Surrogate-model predictions

* TiSi2(010) (Cmcm) with a Cr3C(001) (Pnma) overlayer: ML-estimated r2SCAN+rVV10 separation work 5.02 J/m²
* TeO3(01-12) (R-3c) with an AlAsO4(10-12) (P3121) overlayer: ML-estimated r2SCAN+rVV10 separation work 1.76 J/m²
* SrMg2As2(0001) (P-3m1) with a GaP(110) (F-43m) overlayer: ML-estimated r2SCAN+rVV10 separation work 0.8 J/m²
* Hf5Ge3(0001) (P63/mcm) with a Ta2C(0001) (P-3m1) overlayer: ML-estimated r2SCAN+rVV10 separation work 4.39 J/m²
* ThO2(111)/Pt3Sn(111) interface: ML-estimated r2SCAN+rVV10 (remark: this method failed a lab check: a work of adhesion's change between two substrates) ideal work of separation (W_sep) 1.02 J/m²
* KF(100) (Fm-3m) with a Mo(110) (Im-3m) overlayer: ML-estimated r2SCAN+rVV10 (remark: this method failed a lab check: work of separation) separation work 0.39 J/m²
* Ama2 Sr2SnS4(010) on R-3m SrZrN2(10-14): ML-estimated r2SCAN+rVV10 separation work 0.77 J/m²
* Be(0001) (P63/mmc) with a TiH2(101) (I4/mmm) overlayer: ML-estimated r2SCAN+rVV10 separation work 2.5 J/m²
* RbHoSe2(10-14) (R-3m) with a BaTiO3(210) (P4mm) overlayer: ML-estimated r2SCAN+rVV10 separation work 1.34 J/m²
* AgLaOS(001) (P4/nmm) with a LaAsTe(001) (Pnma) overlayer: ML-estimated r2SCAN+rVV10 separation work 1.57 J/m²
* SrMoO4(112)/Pt(111) interface: ML-estimated r2SCAN+rVV10 (remark: this method failed a lab check: a work of adhesion's change between two substrates) ideal work of separation (W_sep) 0.76 J/m²
* Na2Se(110) (Fm-3m) with a Rb2S(110) (Fm-3m) overlayer: ML-estimated r2SCAN+rVV10 separation work 0.38 J/m²
* GaN(11-20) (P63mc) with a MgPd(111) (Pm-3m) overlayer: ML-estimated r2SCAN+rVV10 (remark: this method failed a lab check: work of separation) separation work 1.99 J/m²
* Si(100) (Fd-3m) with an Al(110) (Fm-3m) overlayer: ML-estimated r2SCAN+rVV10 (remark: this method failed a lab check: work of separation) separation work 1.92 J/m²
* CaWO4(112)/TiN(001) interface: ML-estimated r2SCAN+rVV10 (remark: this method failed a lab check: a work of adhesion's change between two substrates) ideal work of separation (W_sep) 0.75 J/m²
* Pd3Te2(010) (Cmcm) with a NiSb(10-10) (P63/mmc) overlayer: ML-estimated r2SCAN+rVV10 separation work 1.47 J/m²
* P-6m2 NbN(10-11) on P4/nmm AcOCl(001): ML-estimated r2SCAN+rVV10 (remark: this method failed a lab check: work of separation) separation work 0.73 J/m²
* Mo3Al2C(100) (P4132) with a Rh(100) (Fm-3m) overlayer: ML-estimated r2SCAN+rVV10 separation work 4.99 J/m²
* K3Sb(0001) (P63/mmc) with a W2C(101) (Pbcn) overlayer: ML-estimated r2SCAN+rVV10 (remark: this method failed a lab check: work of separation) separation work 1.21 J/m²
* Ni2In3(01-11) (P-3m1) with a Nb3Au(110) (Pm-3n) overlayer: ML-estimated r2SCAN+rVV10 separation work 3.18 J/m²
* P6/mmm YSi2(10-11) on Cmcm Ca3VN3(001): ML-estimated r2SCAN+rVV10 (remark: this method failed a lab check: work of separation) separation work 1.42 J/m²
* ZrTe2(0001) (P-3m1) with a FeSn(0001) (P6/mmm) overlayer: ML-estimated r2SCAN+rVV10 separation work 0.75 J/m²
* Li3As(10-10) (P63/mmc) with an AgScO2(01-12) (R-3m) overlayer: ML-estimated r2SCAN+rVV10 separation work 0.71 J/m²
* LaInO3(100) (Pnma) with a LaOBr(001) (P4/nmm) overlayer: ML-estimated r2SCAN+rVV10 separation work 0.45 J/m²